- Lu3O6Tb in Pbcn: ML-r2SCAN meta-GGA (remark: without LO-TO splitting) ω_max(Γ) 648 cm^-1
- Sr2MgUO6 in P-1: ML-r2SCAN meta-GGA (remark: without LO-TO splitting) ω_max(Γ) 761 cm^-1
- lanthanum oxyorthosilicate (La2SiO5) in C2/c: ML-r2SCAN meta-GGA (remark: without LO-TO splitting) ω_max(Γ) 958 cm^-1
- CaCrFeS4 in Imma: ML-r2SCAN+U (remark: without LO-TO splitting) ω_max(Γ) 371 cm^-1
- NaLi7CaMg7Al24P32 in Pmn21: ML-r2SCAN meta-GGA (remark: without LO-TO splitting) ω_max(Γ) 500 cm^-1
- BiS2 in P21: ML-r2SCAN+rVV10 (remark: without LO-TO splitting) ω_max(Γ) 461 cm^-1
- Lu3MoO6 in R3: ML-r2SCAN+U (remark: without LO-TO splitting) ω_max(Γ) 632 cm^-1
- Ag5O5Ta in C2/c: ML-r2SCAN meta-GGA (remark: without LO-TO splitting) ω_max(Γ) 762 cm^-1
- BaCdCo2F8 in P-1: ML-r2SCAN+U (remark: without LO-TO splitting) ω_max(Γ) 467 cm^-1
- HfNO3P in P41: ML-r2SCAN meta-GGA (remark: without LO-TO splitting) ω_max(Γ) 1130 cm^-1
- Cl8Cs2Mn3 in C2/m: ML-r2SCAN+U+rVV10 (remark: without LO-TO splitting) ω_max(Γ) 260 cm^-1
- beryllium aluminum oxide (BeAl2O4) in R-3: ML-r2SCAN meta-GGA (remark: without LO-TO splitting) ω_max(Γ) 973 cm^-1
- Ca2Hf7O16 in R-3: ML-r2SCAN meta-GGA (remark: without LO-TO splitting) ω_max(Γ) 786 cm^-1
- Al2GePbO7 in Fdd2: ML-r2SCAN+U (remark: without LO-TO splitting) ω_max(Γ) 854 cm^-1
- CaLu2O4 in P21/m: ML-r2SCANh (remark: without LO-TO splitting) ω_max(Γ) 617 cm^-1
- MgCdZn2S4 in I-42m: ML-r2SCAN meta-GGA (remark: without LO-TO splitting) ω_max(Γ) 360 cm^-1
- Cd(OH)2·H2O in P1: ML-r2SCAN meta-GGA (remark: without LO-TO splitting) ω_max(Γ) 3659 cm^-1
- Ba2MgO3 in P-3m1: ML-r2SCAN meta-GGA (remark: without LO-TO splitting) ω_max(Γ) 512 cm^-1
- CdGeAsP in Cc: ML-r2SCAN meta-GGA (remark: without LO-TO splitting) ω_max(Γ) 361 cm^-1
- Au3Ge6Pd20 in Fm-3m: ML-r2SCAN meta-GGA (remark: without LO-TO splitting) ω_max(Γ) 241 cm^-1
- FeGe2La in Cmmm: ML-r2SCAN meta-GGA (remark: without LO-TO splitting) ω_max(Γ) 274 cm^-1
- Fe2O(SeO4)2 in C2/m: ML-r2SCAN+U (remark: without LO-TO splitting) ω_max(Γ) 960 cm^-1
- BiO8SbTi2 in P-1: ML-r2SCAN+U (remark: without LO-TO splitting) ω_max(Γ) 810 cm^-1
- MnCr2In2F13 in Immm: ML-r2SCAN+U (remark: without LO-TO splitting) ω_max(Γ) 632 cm^-1
- Au2Ge2Sr in I4/mmm: ML-r2SCAN meta-GGA (remark: without LO-TO splitting) ω_max(Γ) 204 cm^-1
- GeKMgN5Si2 in P21: ML-r2SCAN meta-GGA (remark: without LO-TO splitting) ω_max(Γ) 1018 cm^-1
- MgZn2 in C2/m: ML-r2SCAN meta-GGA (remark: without LO-TO splitting) ω_max(Γ) 250 cm^-1
- C49H26 in P1: ML-r2SCAN meta-GGA (remark: without LO-TO splitting) ω_max(Γ) 3362 cm^-1
- BNbO5Sr in P31: ML-r2SCAN meta-GGA (remark: without LO-TO splitting) ω_max(Γ) 1091 cm^-1
- Fe2Sn5Te10Y in P-6m2: ML-r2SCAN+rVV10 (remark: without LO-TO splitting) ω_max(Γ) 197 cm^-1
- Li2PdS2 in Immm: ML-r2SCAN+rVV10 (remark: without LO-TO splitting) ω_max(Γ) 407 cm^-1
- CaMnO(BO3) in Pnma: ML-r2SCAN+U (remark: without LO-TO splitting) ω_max(Γ) 1328 cm^-1